Estimates, from a fitted model

The ML-estimated band gap of BaZn₃AgSb₃ at room temperature is 0.9 eV.
The ML-estimated band gap of Nb₂Tl₃CuTe₁₂ at room temperature is 0.30 eV.
The ML-estimated band gap of NaAlCr₀.₆Mo₁.₄O₈ at room temperature is 3.2 eV.
The ML-estimated band gap of YAg₃AsPSe₈ at room temperature is 1.4 eV.